junction between AlAsP (P fraction 0.75) and AlAsSb (Sb fraction 0.125) on GaAs(001) by ML-HSE06 + SOC (remark: this method failed a lab check) → hole barrier from the first layer into the second -0.6 eV
rhombohedral YbP3 (space group R-3m), (10-14)-oriented surface by ML-RPBE → adsorption energy of H by RPBE -0.1 eV
crystalline Zr3Mo on amorphous Al2O3 with 2 O/nm² between them by ML-r2SCAN meta-GGA (remark: a learned potential made the glass) → unrelaxed work of separation 3.3 J/m²
monoclinic RuNb7 (space group C2), (11-3)-oriented surface by ML-r2SCAN meta-GGA → work function 4.5 eV
monoclinic AgPdIO6 (space group C2/c) by ML-r2SCAN meta-GGA → mean electron mass 1.3 electron masses
BaAg2(112)/BaI2(100) interface by ML-r²SCAN+rVV10 (remark: this method failed a lab check) → work of separation 0.6 J/m²
junction between InAs0.1875P0.3125Sb0.5 and InAlAs (In fraction 0.8125) on GaSb(001) by ML-HSE06 + SOC (remark: this method failed a lab check) → electron barrier from the first layer into the second -0.2 eV
tetragonal Hf2CuAg (space group P4mm), (111)-oriented surface by ML-r2SCAN meta-GGA → surface energy 1.9 J/m²
HfCaLaOxNy glass (Hf:Ca:La = 65:23:12, O:N = 80:20) by ML-r²SCAN with HSE06's shift (remark: a learned potential made the glass; this method failed a lab check) → predicted Tauc gap 3.9 eV
MgCd3Te4 (space group P-43m) by ML-r²SCAN+rVV10 → mean electron mass 0.13 electron masses
hexagonal HfZr2Ti6C2N (space group P63/mmc), (10-10)-oriented surface by ML-r2SCAN meta-GGA → work function 3.8 eV
NbSn2 on α-Ga2O3(11-20) by ML-r2SCAN meta-GGA → interface energy -0.3 J/m²
pyrite-type PtO2, at a temperature of 300 K by ML-r2SCAN meta-GGA → isotopically pure lattice thermal conductivity 95 W/(m K)
YInO3 (space group Pmc21), interstitial Y by ML-r²SCAN with HSE06 band edges (remark: further charges may be stable) → transition level above valence band (+1/0) 3.9 eV
Pd3Be/HfO2, with 4.5 O/nm² at the interface by ML-r2SCAN meta-GGA (remark: a learned potential made the glass) → unrelaxed work of separation 3.3 J/m²
rhombohedral GdVO3 (space group R-3), Gd vacancy migration, ion charge: 1, path: the easiest by ML-HSE06 on a learned potential's paths → migration barrier 2.2 eV